Crystal, Space group, Functional, Electron effective mass along the c axis [m_e]
K2LuBiSe4, "P-1, triclinic", ML-r²SCAN+rVV10, 0.91